CsRh(SO4)2 (space group P1) by ML-r2SCAN shifted to the HSE06 gap => direct-transition absorption onset at α = 1 × 10⁴ cm⁻¹ 3.74 eV
Mg3TiO5 (space group C2/m) by ML-r2SCAN shifted to the HSE06 gap => direct-transition absorption onset at α = 1 × 10⁴ cm⁻¹ 4.85 eV